# Machine-learning estimates (not calculations)

[ML-HSE06] AlCu7OF15 in No. 25: predicted band gap = 3.90 eV
[ML-GW (G₀W₀@r2SCAN)] PtCs3H5 in No. 127: predicted band gap = 4.51 eV
[ML-HSE06] NbKCsCl6 in No. 163: predicted band gap = 1.72 eV
[ML-HSE06] VLiTeO5 in No. 2: predicted band gap = 3.80 eV
[ML-HSE06] AlLa3Ge in No. 26: predicted band gap = 0.00 eV
[an ML model of an optimally tuned hybrid with spin-orbit coupling] CuSbI in No. 166: predicted band gap = 0.99 eV
[ML-HSE06] PtAgRbS3 in No. 11: predicted band gap = 1.37 eV
[ML-GW (G₀W₀@r2SCAN)] CuAuS2 in C2/m: predicted band gap = 0.47 eV